Learned estimates of DFT results for possibly hypothetical materials (not first-principles results)

a (0 1 0)-oriented Zr2Co2Pt3Sn7 surface (Cmm2, orthorhombic) was studied in ML-r2SCAN, where its E_ad of N using r²SCAN equals -0.09 eV.

KTaO3/Ca0.5Ba0.5HfO3 on SrGeO3(001) was studied in an ML model of a dielectric-dependent hybrid+SOC (remark: this method failed a lab check), where its CBO (Ba0.5Ca0.5HfO3 relative to KTaO3) equals 2.03 eV.

a (1 0 0)-oriented ZnCu2Ni3Pd6S12 surface (P21, monoclinic) (from the bulk band edges) was studied in ML-r2SCAN, where its valence band maximum below the vacuum level equals 5.59 eV.

UAc6Te12 (R-3, rhombohedral) was studied in ML-r2SCAN+rVV10, where its estimated band gap equals 0.43 eV.

Within ML-r2SCAN+rVV10, a BaF2(110)/Li2O(111) junction (remark: this method failed a lab check) is found to have a work of separation (WoS) of 0.49 J/m^2.

Sr2Nb4AlV3O14 (Pnma, orthorhombic) was studied in ML-r2SCAN+U, where its optical dielectric constant equals 7.24.

Mg3TiO5 (P3) was studied in ML-r2SCAN, where its E_form equals -3.06 eV atom⁻¹.

Within ML-r2SCAN with HSE06 band edges, an I-for-Te substitution in IrSbTe (P213, cubic) (remark: further charges may be stable) is found to have a (+1/0) thermodynamic transition level above the valence band edge of 1.24 eV.

Within ML-r2SCAN, Co3Al3Sn (R-3m) is found to have a compression modulus of 141 GPa.

Within ML-r2SCAN+rVV10, (GeO2)0.647(Nb2O5)0.133(TiO2)0.197(Al2O3)0.023 glass (remark: a learned potential made the glass) is found to have an E of 58 GPa.

Within ML-r2SCAN, CaB2H8 (Fddd, orthorhombic) is found to have a compression modulus of 24.6 GPa.

Within ML-r2SCAN+rVV10, a (0001)-oriented BGeS3 surface (R-3, rhombohedral) is found to have a valence band maximum below the vacuum level of 6.24 eV.

A Sn-for-Bi substitution in Al2BiSb (I-42d, tetragonal) (Δμ at the growth limit of lowest defect ΔH_f) was studied in ML-r2SCAN+rVV10 with HSE06 band edges (remark: further charges may be stable), where its defect formation enthalpy with the Fermi energy at midgap equals 0.16 eV.

C13H20Br2O5 (P1, triclinic) was studied in ML-r2SCAN+rVV10, where its effective mass of electrons equals 8.2 m_e.

A neutral O vacancy in Cu3P2O8 (P21/c) (O-rich) was studied in ML-r2SCAN, where its formation energy equals 3.59 eV.

ZrNb2O7 (C2/c, monoclinic) was studied in ML-r2SCAN and HSE06, where its optical dielectric constant equals 4.73.